# Machine-learning estimates for materials that may not exist

compound, space group, method, remark, result
Nb3Pb on amorphous ZrO2, -, ML-r2SCAN, a learned potential made the glass; this method failed a lab check, effective work function (EWF) 4.09 eV
CaSnO3/Ca0.5Pb0.5Sn0.25Ti0.75O3 interface grown on Ba0.5Pb0.5TiO3(001), -, an ML model of a dielectric-dependent hybrid + spin-orbit coupling, this method failed a lab check, CBO (Ca0.5Pb0.5Sn0.25Ti0.75O3 relative to CaSnO3) -0.49 eV
CuY2P2O, C2/m, ML-HSE06, -, estimated E_gap 0.05 eV
GdLi3N2, Ia-3, ML-r2SCAN, -, static εr 15.6